According to ML-r2SCAN+rVV10, TiAlN2(001) [rock salt (100)]/MgBr2(0001) (remark: this method failed a lab check) has a work of interfacial separation of 0.30 J/m2.
At the ML-r2SCAN+rVV10 level, P63/mmc MoS2(0001) on Pnma LaRhO3(100), fit 2 (remark: this method failed a lab check) shows a work of interfacial separation of 0.59 J/m2.
At the ML-r2SCAN+rVV10 level, AlAs(111)B/CuScS2(11-20) (remark: this method failed a lab check) shows a work of interfacial separation of 1.02 J/m2.
At the ML-r2SCAN+rVV10 level, Pt3Si(110)/SrTiO3(110) (remark: this method failed a lab check) shows a work of interfacial separation of 1.44 J/m2.
At the ML-r2SCAN+rVV10 level, AuZn(110)/GaAs(110), fit 2 (remark: this method failed a lab check) shows a work of interfacial separation of 1.27 J/m2.
At the ML-r2SCAN+rVV10 level, TiSi2(001) [Fddd]/Ta5Si3(110) (remark: this method failed a lab check) shows a work of interfacial separation of 4.43 J/m2.
At the ML-r2SCAN+rVV10 level, V8N(100)/hexagonal MoTe2(0001) (remark: this method failed a lab check) shows a work of interfacial separation of 1.69 J/m2.
At the ML-r2SCAN+rVV10 level, ZrC(100)/In2O3(110) (remark: this method failed a lab check) shows a work of interfacial separation of 1.69 J/m2.